Note: every value here is a machine-learned estimate of the named method's result; none was calculated or measured. Some random noise has been added.

For H occupying one O site in the first coordination shell of a single La atom replacing Y in bixbyite Y2O3 (remark: all defects neutral), the pair binding energy at the ML-predicted HSE06 level of theory is about 0.36 eV.
Here the binding energy for the nearest-neighbour pair of C at an interstitial site and a single C interstitial in SiC (P63mc) (remark: all defects neutral) is given by ML-predicted HSE06 as 2.5 eV.
Based on ML-predicted HSE06, the pairing energy (isolated neutral defects minus neutral pair, positive if bound) for the first-neighbour pair formed by Cd substituting for In and a vacancy left by a missing In atom in zinc-blende InP is estimated at 0.1 eV.
When an extra Cl atom between lattice sites in the first coordination shell of the Pt interstitial in orthorhombic Si2N2O is treated with ML-predicted HSE06, the defect binding energy (pair and separate parts all uncharged, positive means bound) is 4.2 eV.
This section concerns a pair of adjacent defects in AlN (P63mc) comprising substitutional Te on the N site and a single Te atom replacing N, whose binding energy (separated minus paired, all defects neutral) in ML-predicted HSE06 is -0.5 eV.
The ML-predicted HSE06 result for the neutral binding energy (referenced to the two isolated neutral defects, positive if pairing is favoured) of the H-on-O substitution directly beside the Cl_i defect in Al2O3 (C2/m) is 3.9 eV.
